Surrogate-model predictions

formula, method, remark, work of separation [J/m²]
Pm-3m SmRh(100) on Pm-3m LaPd3(110), ML-predicted r2SCAN+rVV10, -, 3.5
Fm-3m Co2FeAl(110) on I4/mmm Sr2ZnN2(001), ML-predicted r2SCAN+rVV10, this method failed a lab check: work of separation, 1
TaB(111) covered by Pt(001), ML-predicted r2SCAN+rVV10, "this method has passed no lab check, and failed one on pairs that react", 5.6
Fm-3m Ir2P(100) on I-4 Ni3P(100), ML-predicted r2SCAN+rVV10, -, 4.4
I41/amd TaBO4(110) on Pnma MgB4(001), ML-predicted r2SCAN+rVV10, -, 2.1
Mo-terminated Mo3Si(001) covered by Ti(0001), ML-predicted r2SCAN+rVV10, "this method has passed no lab check, and failed one on pairs that react", 4.7
I4/mcm Zr2Ni(110) on Cmcm HfGe2(010), ML-predicted r2SCAN+rVV10, -, 3.8
Imm2 SrSi6N8(100) on P-31m Li2ZrF6(10-10), ML-predicted r2SCAN+rVV10, -, 1.6
R-3m PdCoO2(0001)/P-4m2 InGaAs2(001) [zincblende (100)], ML-predicted r2SCAN+rVV10, this method failed a lab check: work of separation, 3
Fm-3m VN(100) on Fm-3m Li2Se(111), ML-predicted r2SCAN+rVV10, this method failed a lab check: work of separation, 0.5
Y2SiO5(001) covered by Zr(0001), ML-predicted r2SCAN+rVV10, this method failed a lab check: a work of adhesion's change between two substrates, 1.7
I4/mmm WSi2(001) on Immm Nb3B4(001), ML-predicted r2SCAN+rVV10, -, 5
P213 CoSi(110) on R-3m Bi(01-12), ML-predicted r2SCAN+rVV10, -, 1.2
I4mm BaSrTi2O6(110) [perovskite (100)] on Pnma SrSnO3(010), ML-predicted r2SCAN+rVV10, -, 3
Pm-3m Na3OCl(100)/P21/c TaON(11-1), ML-predicted r2SCAN+rVV10, -, 1.6
Pm-3m MgAu(100) on Pnma Sb2S3(100), ML-predicted r2SCAN+rVV10, this method failed a lab check: work of separation, 1.7
Cmcm CaPtO3(001)/Fm-3m SnTe(100), ML-predicted r2SCAN+rVV10, -, 1.3
P63/mmc Ru(0001) on P42/mnm CoF2(100), ML-predicted r2SCAN+rVV10, this method failed a lab check: work of separation, 0.9
Pm-3n Nb3Pt(100) on P63/mmc NiSb(10-10), ML-predicted r2SCAN+rVV10, -, 3.2
I4/mmm Y2BiO2(001)/P4/nmm LaCuOS(001), ML-predicted r2SCAN+rVV10, this method failed a lab check: work of separation, 2
Pm-3m Sc3InN(100) on P-6m2 TaN(10-10), ML-predicted r2SCAN+rVV10, -, 2.9
P213 PtAl(110) on R-3m SrCN2(11-20), ML-predicted r2SCAN+rVV10, this method failed a lab check: work of separation, 1.2
Pm-3n V3Sb(110)/I4/mmm NbGa3(112), ML-predicted r2SCAN+rVV10, -, 4.2
I4/mmm TaNi2(110)/P63/mmc PtSb(10-11), ML-predicted r2SCAN+rVV10, -, 3.2